Properties predicted by machine learning (not first-principles results):

rhombohedral FrNaU2Sb2O12 (space group R3m) was studied in ML-r2SCAN, where its minimum phonon thermal conductivity equals 0.9 W/m-K. Within ML-r2SCAN, triclinic PtBaF6 (space group P-1) is found to have a minimum phonon thermal conductivity of 0.69 W/m-K. monoclinic GdFeCo2Ni19O24 (space group C2/c) was studied in ML-r2SCAN+U, where its minimum phonon thermal conductivity equals 1.8 W/m-K. Within ML-r2SCAN, trigonal Ba2Pd3ZnGe4 (space group P3m1) (remark: probably metallic, and in good metals electrons carry most of the heat) is found to have a minimum phonon thermal conductivity of 0.55 W/m-K. MnPd5 (space group Cmmm) was studied in ML-r2SCAN (remark: probably metallic, and in good metals electrons carry most of the heat), where its minimum phonon thermal conductivity equals 0.9 W/m-K. Within ML-r2SCAN, orthorhombic Pd3Au4Pb (space group Pmma) (remark: probably metallic, and in good metals electrons carry most of the heat) is found to have a minimum phonon thermal conductivity of 0.49 W/m-K. tetragonal Mn2Mo2Cu (space group I4/mmm) was studied in ML-r2SCAN (remark: probably metallic, and in good metals electrons carry most of the heat), where its minimum phonon thermal conductivity equals 1.1 W/m-K. orthorhombic PrAuO3 (space group Imma) was studied in ML-r2SCAN+U, where its minimum phonon thermal conductivity equals 0.83 W/m-K. Within ML-r2SCAN, orthorhombic Pr3Si2B15 (space group Imm2) (remark: probably metallic, and in good metals electrons carry most of the heat) is found to have a minimum phonon thermal conductivity of 2.0 W/m-K. Within ML-r2SCAN, cubic SrHo2O4 (space group Fd-3m) is found to have a minimum phonon thermal conductivity of 0.9 W/m-K. rhombohedral Ag2Ta4O11 (space group R-3c) was studied in ML-r2SCAN, where its minimum phonon thermal conductivity equals 1.0 W/m-K. Hf4Zr2Al6Cu3 (space group P4/mbm) was studied in ML-r2SCAN (remark: probably metallic, and in good metals electrons carry most of the heat), where its minimum phonon thermal conductivity equals 1.0 W/m-K. orthorhombic Ti3V2Ag3SnO12 (space group Imma) was studied in ML-r2SCAN (remark: probably metallic, and in good metals electrons carry most of the heat), where its minimum phonon thermal conductivity equals 1.3 W/m-K. Within ML-r2SCAN, tetragonal ordered Ba0.8Ca0.2F2 (space group I4/m) is found to have a minimum phonon thermal conductivity of 0.75 W/m-K. Within ML-r2SCAN, trigonal La2Pd6In (space group P-3m1) (remark: probably metallic, and in good metals electrons carry most of the heat) is found to have a minimum phonon thermal conductivity of 0.58 W/m-K. Ce8Y7HoCo32Ge32 (space group Pnma) was studied in ML-r2SCAN (remark: probably metallic, and in good metals electrons carry most of the heat), where its minimum phonon thermal conductivity equals 1.0 W/m-K. Within ML-r2SCAN, cubic TiSbRuGa (space group F-43m) (remark: probably metallic, and in good metals electrons carry most of the heat) is found to have a minimum phonon thermal conductivity of 0.77 W/m-K. La2Zn16Ga3Fe5Co (space group I-4m2) was studied in ML-r2SCAN (remark: probably metallic, and in good metals electrons carry most of the heat), where its minimum phonon thermal conductivity equals 0.9 W/m-K. Zn2Al2S5 (space group P-1) was studied in ML-r2SCAN, where its minimum phonon thermal conductivity equals 0.80 W/m-K. orthorhombic Ca2Mg6Ta4ZnIr9 (space group Amm2) was studied in ML-r2SCAN (remark: probably metallic, and in good metals electrons carry most of the heat), where its minimum phonon thermal conductivity equals 0.72 W/m-K. tetragonal ZrCu4Si2 (space group P4_2/mnm) was studied in ML-r2SCAN (remark: probably metallic, and in good metals electrons carry most of the heat), where its minimum phonon thermal conductivity equals 1.2 W/m-K. Within ML-r2SCAN, tetragonal YPt6Zn (space group P4/mmm) (remark: probably metallic, and in good metals electrons carry most of the heat) is found to have a minimum phonon thermal conductivity of 0.72 W/m-K. tetragonal FeBiB6Mo4Pt3 (space group I4/mmm) was studied in ML-r2SCAN (remark: probably metallic, and in good metals electrons carry most of the heat), where its minimum phonon thermal conductivity equals 1.1 W/m-K. Within ML-r2SCAN+rVV10, Si10H24Pd2O14 (space group P-1) is found to have a minimum phonon thermal conductivity of 0.77 W/m-K. monoclinic Sr5Zn3O13 (space group P2_1) was studied in ML-r2SCAN+U, where its minimum phonon thermal conductivity equals 1.1 W/m-K. triclinic CaLa3Ti4O12 (space group P1) was studied in ML-r2SCAN+U, where its minimum phonon thermal conductivity equals 1.5 W/m-K. monoclinic Cr3SeS3 (space group P2_1/m) was studied in ML-r2SCAN+rVV10 (remark: probably metallic, and in good metals electrons carry most of the heat), where its minimum phonon thermal conductivity equals 0.9 W/m-K. Within ML-r2SCAN, Ca5Ge3Cl (space group I4/mcm) (remark: probably metallic, and in good metals electrons carry most of the heat) is found to have a minimum phonon thermal conductivity of 0.72 W/m-K. Within ML-r2SCAN, rhombohedral Sr2Zn15O32 (space group R-3) is found to have a minimum phonon thermal conductivity of 1.5 W/m-K. Within ML-r2SCAN, tetragonal Co2Ni2Pt (space group I4/mmm) (remark: probably metallic, and in good metals electrons carry most of the heat) is found to have a minimum phonon thermal conductivity of 1.2 W/m-K. Within ML-r2SCAN+rVV10, triclinic ordered Si0.6Ge0.4Se0.4S1.6 (space group P1) is found to have a minimum phonon thermal conductivity of 0.55 W/m-K. Within ML-r2SCAN+rVV10, rhombohedral YNiS2 (space group R3m) (remark: probably metallic, and in good metals electrons carry most of the heat) is found to have a minimum phonon thermal conductivity of 0.82 W/m-K.